HfFe4P (space group F-43m, #216) by ML-DFT (r2SCAN) → interband ε2 (1 eV) 46.1
GeF2 (space group P212121) by ML-r2SCAN+rVV10 and r2SCAN → total infrared intensity 1237 km/mol
Mg5PtGe2 (space group Pbam) by ML-DFT (r2SCAN) → resistivity times mean free path along best axis 14.7 ×10⁻¹⁶ Ω m²
Sr2ScSbO6 (space group P21/c, #14) by ML-DFT (r2SCAN) → highest phonon frequency 784 cm-1